Estimates for ideal, clean interfaces

Compound, Method, Remark, Ideal work of separation [J m-2]
Fe3C(110)/YbSi2(11-20) interface, ML-r2SCAN+rVV10, -, 2.54
Pt(111)/ScAl3(111) interface, ML-r2SCAN+rVV10, -, 4.68
CuZn(110)/Nb-terminated NbB2(0001) (aluminium diboride structure), ML-r2SCAN+rVV10, "this method has passed no lab check, and failed one on pairs that react", 3.97
Im-3m W(111) on I4/mcm Ta2Ni(211), ML-r2SCAN+rVV10, -, 5.55
W2C(010)/Li2ZrF6(10-11) interface, ML-r2SCAN+rVV10, this method failed a lab check: work of separation, 1.05
VN(100)/TaP(001) interface, ML-r2SCAN+rVV10, -, 3.57
I4122 CdAs2(110) on I-42d CuBSe2(110), ML-r2SCAN+rVV10, -, 0.52
P63/mmc PdTe(0001) on Fm-3m SrS(100), ML-r2SCAN+rVV10, this method failed a lab check: work of separation, 1.01
MgPd(100)/PrMg(110) interface, ML-r2SCAN+rVV10, -, 2.81
LaCuO3(01-12)/cubic C(100) interface, ML-r2SCAN+rVV10, this method failed a lab check: work of separation, 6.74
RhTe(10-10)/Ca3SnO(100) interface, ML-r2SCAN+rVV10, this method failed a lab check: work of separation, 1.06
Ni3Si(110)/K2PtS2(011) interface, ML-r2SCAN+rVV10, this method failed a lab check: work of separation, 1.57
Pd3B(001)/ZnTe(110) interface, ML-r2SCAN+rVV10, this method failed a lab check: work of separation, 1.26
Pm-3m Cu3Au(100) on Im-3m Ir3Ge7(100), ML-r2SCAN+rVV10, -, 2.77
Ti3InN(100)/WSi2(101) interface, ML-r2SCAN+rVV10, -, 3.52
Sc3InN(110)/IrO2(110) interface, ML-r2SCAN+rVV10, -, 4.54